formula	space group	method	n∞
NaLi₂Be₂ZnH₉	Pnma, No. 62	ML-r2SCAN shifted to the HSE06 gap	1.8
Ca₂HfSe₅	P2₁/c, No. 14	ML-r2SCAN+rVV10 shifted to the HSE06 gap	2.9
C₁₀H₈Mn₃I₃N₂Se	P1̄, No. 2	ML-r2SCAN+rVV10 shifted to the HSE06 gap	2.0
Pb₄H₆N₄O	P2₁/c, No. 14	ML-r2SCAN+rVV10 shifted to the HSE06 gap	2.4
C12H14Cl2N2O8	P-1	ML-r2SCAN+rVV10 shifted to the HSE06 gap	1.7
Ca2OsBrO6	C2/m	ML-r2SCAN shifted to the HSE06 gap	2.5
Ba2SbIrS4	R3m	ML-r2SCAN shifted to the HSE06 gap	2.8
Rb2SrMgAs2	P-4m2	ML-r2SCAN+rVV10 shifted to the HSE06 gap	2.5
Yb₃O₂(SeO₃)₂Cl	I2₁3, No. 199	ML-r2SCAN shifted to the HSE06 gap	1.8
RbCeAgBr₆	P1̄, No. 2	ML-r2SCAN+rVV10 shifted to the HSE06 gap	2.0
Sr₆Sn₂NH	Fm3̄m, No. 225	ML-r2SCAN shifted to the HSE06 gap	3.6
Na₂CuHgF₆	P2₁/c, No. 14	ML-r2SCAN+U shifted to the HSE06 gap	1.54